| Compound | Functional | γ_int [J/m²] |
|---|---|---|
| c-BN(001) contacted by Hf₅Ga₃ | ML-DFT (r2SCAN) | 3.00 |
| SiGe(100) contacted by VAu₂ | ML-DFT (r2SCAN) | 0.62 |
| 3C-SiC(100) contacted by MoPt₂Si₃ | ML-DFT (r2SCAN) | 1.16 |
| ScSn2 on CdSe(0001) | ML-DFT (r2SCAN) | -0.79 |
| c-BN(110) contacted by TiAl | ML-DFT (r2SCAN) | 2.47 |
| 4H-SiC(0001̄) contacted by Ti₃Ir | ML-DFT (r2SCAN) | 0.85 |
| 3C-SiC(110) contacted by ZrAl₃ | ML-DFT (r2SCAN) | 2.39 |
| c-BN(001) contacted by Ti | ML-DFT (r2SCAN) | 0.72 |
| BAs(001) contacted by YCu₂ | ML-DFT (r2SCAN) | -0.47 |
| Si(110) contacted by Ti₂N | ML-DFT (r2SCAN) | 1.12 |
| Cd₂SeTe(001) contacted by W | ML-DFT (r2SCAN) | 1.91 |
| InAs(100) contacted by Fe₅Si₃ | ML-DFT (r2SCAN) | 1.84 |
| Tm on Ga2AsP(110) | ML-DFT (r2SCAN) | -3.29 |
| Re on Si(110), with segregated Sr | ML-DFT (r2SCAN) | 0.81 |
| GaAs(110) contacted by VIr | ML-DFT (r2SCAN) | 1.16 |
| β-Ga₂O₃(010) contacted by HfC | ML-DFT (r2SCAN) | -0.31 |
| BeTe(110) contacted by ErPt₃ | ML-DFT (r2SCAN) | 0.44 |
| InAlP₂(110) contacted by Ni₃Sn₄ | ML-DFT (r2SCAN) | 0.86 |
| GaN(101̄0) contacted by NbPt₂ | ML-DFT (r2SCAN) | 1.80 |
| Ga₂AsSb(001) contacted by NbRh | ML-DFT (r2SCAN) | 0.47 |
| 4H-SiC(0001) contacted by RhGe | ML-DFT (r2SCAN) | 1.40 |
| TaS2 on InGaAs2(001) | ML-DFT (r2SCAN) | 0.39 |
| Si(111) contacted by Pt₃Zn | ML-DFT (r2SCAN) | -1.76 |
| CdSe(0001) contacted by PtGa₂ | ML-DFT (r2SCAN) | 0.61 |
| Zr3Au on Ge(111) | ML-DFT (r2SCAN) | -0.67 |
| Si(100) contacted by Pt₂Ge, with Ga segregated at the interface | ML-DFT (r2SCAN) | -0.35 |
| AlAs(110) contacted by Ti₂Ga | ML-DFT (r2SCAN) | 0.69 |
| AlGaN₂(0001̄) contacted by MgRh | ML-DFT (r2SCAN) | 1.81 |
| InAs(110) contacted by ZrNi₂Ga | ML-DFT (r2SCAN) | 0.30 |
| GaAs(110) contacted by ScCu₂Ga | ML-DFT (r2SCAN) | 0.17 |
| InAs(110) contacted by WSi₂ | ML-DFT (r2SCAN) | 1.93 |
| AlGaN₂(0001) contacted by YPt₃ | ML-DFT (r2SCAN) | 1.13 |